Q: What does ML-r²SCAN give for Mg1 O7 Sr1 Ta2 (P1̄, No. 2)?
A: The elastic stiffness C12 is 84 GPa.

Q: What does ML-r²SCAN give for Al1 Ga2 Hf3 Ir2 Si1 (Amm2, No. 38)?
A: The elastic stiffness C12 is 138 GPa.